Neural-network predictions for real and hypothetical materials.

When the AlAs0.625P0.375/GaAs0.4375Sb0.5625 heterojunction (substrate: Hg0.6875Zn0.3125S(001)) is calculated with ML-HSE06 + SOC (remark: this method failed a lab check), the CBO (GaAs0.4375Sb0.5625 relative to AlAs0.625P0.375) is 0.24 eV.
When Nb3Ir/a-SiO2 is calculated with ML-DFT (r2SCAN) (remark: a learned potential made the glass), the rigid work of separation is 2.04 J/m^2.
When CoGa2Al6 (P-1, No. 2) is calculated with ML-DFT (r2SCAN), the predicted electronic band gap is 0.00 eV.
When RuAl3 (P4_2/mnm, No. 136) is calculated with ML-hybrid DFT (HSE06), the predicted electronic band gap is 0.61 eV.
We ran ML-r²SCAN with HSE06 band edges on Fe on Hf's site in Ca6HfO8 (Fm-3m) (in the growth that favours it most) (remark: further charges may be stable) and found that its defect formation energy at mid-gap is 0.63 eV.
When ZrNi4In (100) (F-43m, No. 216) is calculated with ML-RPBE, the N adsorption energy (RPBE) is -0.15 eV.
When the In0.875Ga0.125As/AlAs0.25Sb0.75 heterojunction (substrate: InP(001)) is calculated with ML-HSE06 + SOC (remark: this method failed a lab check), the VBO (In0.875Ga0.125As relative to AlAs0.25Sb0.75) is -0.15 eV.
When Be15Ge2As2C5N4 (Cc, No. 9) is calculated with ML-DFT (r2SCAN), the modulus of rigidity (G) is 153 GPa.
We ran ML-r²SCAN+rVV10 on K3Tl3Pb6Se2Br19 (P-1, No. 2) and found that its CBM effective mass is 6.1 m₀.
We ran ML-r²SCAN with HSE06 band edges on As-site Co in orthorhombic diarsenic pentoxide (remark: further charges may be stable) and found that its acceptor ionization energy (0/-1) is 2.23 eV.
When Ca5FeS6 (C2/m, No. 12) is calculated with ML-hybrid DFT (HSE06), the predicted electronic band gap is 2.91 eV.
We ran ML-r²SCAN+rVV10 on Hf(0001) covered by Pt(110) (remark: this method failed a lab check) and found that its ideal work of separation (W_sep) is 6.18 J/m^2.
When La(111) on V2C(110) is calculated with ML-r²SCAN+rVV10 (remark: this method failed a lab check), the separation work is 3.04 J/m^2.
We ran ML-r²SCAN+U on Ba7PbV4Ir4O24 (P2, No. 3) and found that its modulus of rigidity (G) is 73 GPa.
We ran ML-r²SCAN with HSE06 band edges on the 6H-SiC(0001)–LaSn3 interface (remark: this method failed a lab check) and found that its n-SBH is 1.05 eV.
We ran ML-r²SCAN+rVV10 on Ta(110) on TiO2-terminated BaTiO3(001) (remark: this method failed a lab check) and found that its separation work is 3.24 J/m^2.
When Co on In's site in HgInPS (R3m) is calculated with an ML model of the study of a defect (r²SCAN+rVV10, against HSE06's band edges) (remark: further charges may be stable), the ΔE_f of the defect at midgap under optimal growth conditions for its formation is 2.17 eV.
When LiTa5Os4 (C2/m) is calculated with ML-DFT (r2SCAN), the plasma frequency is 3.04 eV.
When amorphous P7Se93 is calculated with ML-r²SCAN+rVV10 (remark: a learned potential made the glass), the formation energy is 0.09 eV atom⁻¹.
We ran ML-r²SCAN with HSE06 band edges on Mg on Na's site in Na2BaMgI6 (Pc) (in the growth that favours it most) (remark: further charges may be stable) and found that its defect formation energy at mid-gap is -0.08 eV.
When NdSbO4 (neodymium orthoantimonate) (P-1, No. 2) is calculated with ML-DFT (r2SCAN), the CBM effective mass is 0.51 m₀.
When BaSrAs3 (Cmmm, No. 65) is calculated with ML-r²SCAN+rVV10, the predicted electronic band gap is 0.00 eV.
We ran ML-HSE06 + SOC on the In0.8125Ga0.1875As/In0.4375Al0.4375Ga0.125As0.875P0.125 heterojunction (substrate: InP(001)) (remark: this method failed a lab check) and found that its VBO (In0.8125Ga0.1875As relative to In0.4375Al0.4375Ga0.125As0.875P0.125) is 0.33 eV.
When In0.125Ga0.875N/Al0.875Ga0.125N on Al0.25Ga0.75N(0001) is calculated with ML-HSE06 + SOC (remark: this method failed a lab check), the VBO (In0.125Ga0.875N relative to Al0.875Ga0.125N) is 0.75 eV.
We ran ML-r²SCAN+rVV10 with HSE06 band edges on Cd-site In in stannite-type Cu2CdSnTe4 (remark: further charges may be stable) and found that its donor level (+1/0) above E_v is 0.68 eV.
When YNb3(PO4)6 (R3, No. 146) is calculated with ML-DFT (r2SCAN), the CBM effective mass is 7.8 m₀.
We ran ML-DFT (r2SCAN) on the Si(001)–Pd5B2 interface, with Au segregation and found that its interface energy E_int is 0.20 J/m^2.
We ran ML-r²SCAN+rVV10, quasi-harmonic to first order on C17H11N5O2 (P-1, No. 2) and found that its mean linear thermal expansion coefficient at 300 K from r2SCAN is 19.6 ×10⁻⁶ K⁻¹.
We ran ML-hybrid DFT (HSE06) on C11H9NO2 (P-1, No. 2) and found that its predicted electronic band gap is 3.29 eV.
When R32 Ga7Te10(01-12) on F-43m InAs(110) is calculated with ML-r²SCAN+rVV10 with HSE06 band edges, the VBO (Ga7Te10 relative to InAs) is -0.09 eV.
When the (20-21) surface of V2Mo (P-3m1) is calculated with ML-DFT (r2SCAN), the surface formation energy is 3.05 J/m^2.
When SnMnTe2 (P-6m2, No. 187) is calculated with ML-r²SCAN+rVV10, the modulus of rigidity (G) is 19.9 GPa.